Task: estimate the ML-DFT-r2SCAN result for zirconium-gallium-nitrogen-hydrogen glass (41 at.% Zr, 13 at.% Ga, 25 at.% N and 21 at.% H, ρ = 2.983 g/cm³) (remark: a learned potential made the glass).
Answer: dielectric constant κ (static) 17.3

Q: What does ML-DFT-r2SCAN give for niobium-antimony-selenium glass (41 at.% Nb, 19 at.% Sb and 40 at.% Se) (remark: a learned potential made the glass)?
A: The dielectric constant κ (static) is 20.2.

Task: estimate the ML-DFT-r2SCAN result for amorphous La53Hf28Te13Pb6 oxide (remark: a learned potential made the glass).
Answer: dielectric constant κ (static) 21.6

Task: estimate the ML-DFT-r2SCAN result for P-Sr-Ge-O glass (cation ratio P:Sr:Ge = 66:22:12) (remark: a learned potential made the glass).
Answer: dielectric constant κ (static) 6.49

Q: What does ML-DFT-r2SCAN give for Si$_{0.473}$C$_{0.301}$N$_{0.226}$:H glass (7 at.% H, ρ = 2.233 g/cm³) (remark: a learned potential made the glass)?
A: The dielectric constant κ (static) is 8.6.

Task: estimate the ML-DFT-r2SCAN result for B-Mg-Al-O glass (cation ratio B:Mg:Al = 50:36:14) (remark: a learned potential made the glass).
Answer: dielectric constant κ (static) 6.52

Q: What does ML-DFT-r2SCAN give for silicon-carbon-oxygen-hydrogen glass (17 at.% Si, 29 at.% C, 10 at.% O and 44 at.% H, ρ = 2.285 g/cm³) (remark: a learned potential made the glass)?
A: The dielectric constant κ (static) is 5.59.

Task: estimate the ML-DFT-r2SCAN result for (Ti$_{0.86}$Zr$_{0.11}$Ge$_{0.03}$)O$_{2}$ glass (remark: a learned potential made the glass).
Answer: dielectric constant κ (static) 30.0

Q: What does ML-DFT-r2SCAN give for Hf$_{31}$Al$_{4.3}$Zr$_{3.5}$O$_{33.1}$N$_{28.2}$ glass (remark: a learned potential made the glass)?
A: The dielectric constant κ (static) is 23.7.

Q: What does ML-DFT-r2SCAN give for Y-Zr-O glass (cation ratio Y:Zr = 72:28) (remark: a learned potential made the glass)?
A: The dielectric constant κ (static) is 20.1.

Q: What does ML-DFT-r2SCAN give for Ge-Ta-Mg-Ti-O glass (cation ratio Ge:Ta:Mg:Ti = 44:27:17:12) (remark: a learned potential made the glass)?
A: The dielectric constant κ (static) is 11.8.

Q: What does ML-DFT-r2SCAN give for arsenic-selenium-sulfur glass (28 at.% As, 7 at.% Se and 65 at.% S) (remark: a learned potential made the glass)?
A: The dielectric constant κ (static) is 7.6.

Q: What does ML-DFT-r2SCAN give for amorphous As oxynitride with 64% N (remark: a learned potential made the glass)?
A: The dielectric constant κ (static) is 11.5.

Task: estimate the ML-DFT-r2SCAN result for germanium-tellurium glass (84 at.% Ge and 16 at.% Te) (remark: a learned potential made the glass).
Answer: dielectric constant κ (static) 26.0

Q: What does ML-DFT-r2SCAN give for Ga-Sn-Si-O glass (cation ratio Ga:Sn:Si = 45:43:12) (remark: a learned potential made the glass)?
A: The dielectric constant κ (static) is 12.0.

Task: estimate the ML-DFT-r2SCAN result for silicon-antimony-selenium glass (35 at.% Si, 10 at.% Sb and 55 at.% Se) (remark: a learned potential made the glass).
Answer: dielectric constant κ (static) 8.4